Learned estimates of DFT results for known or invented materials

ML-DFT-r2SCAN run on ZnRh2Ge4 (C2/m) finished: rigidity modulus = 45.9 GPa
ML-DFT-r2SCAN run on In7AlAs8 (F-43m) finished: directionally averaged lattice thermal conductivity κl at 300 K for a monoisotopic composition (Peierls–Boltzmann equation, r2SCAN) = 17.0 W/(m·K)